Estimated by a model fitted to DFT

Q: What does ML-HSE06 give for F on the C sublattice paired with the In_Si substitutional defect at nearest-neighbour distance in 4H-SiC (remark: shallow levels aren't counted)?
A: The 0/-1 ionization level above the VBM is 3.13 eV.

Task: estimate the ML-HSE06 result for a carbon atom occupying an oxygen site next to an iron interstitial in HfO2 (Pca21) (remark: shallow levels aren't counted).
Answer: E_C − ε(+8/+6) 4.29 eV

Task: estimate the estimated HSE06 result for substitutional tellurium on the arsenic sublattice beside silicon on the arsenic site in ZB GaAs.
Answer: binding energy of the complex formed via Si_As(-1) + Te_As(+1) → Si_As–Te_As(0) 0.28 eV

Q: What does ML-estimated HSE06 give for Si on Ga's site next to Zr on Ga's site in wurtzite GaN?
A: The binding energy (positive if they attract) (between neutral defects) is -0.38 eV.